Compound; Space group; Functional; Remark; Result
strontium zirconate/SrZrxTi1−xO3 (x = 0.75) heterostructure, coherently strained to (001)-oriented PbZrO3; -; an ML model of a dielectric-dependent hybrid with spin–orbit coupling; this method failed a lab check; VBO (SrZrO3 relative to SrZr0.75Ti0.25O3) -0.27 eV
Hf2Zr4N5; R-3m; ML-r2SCAN meta-GGA; -; G 137 GPa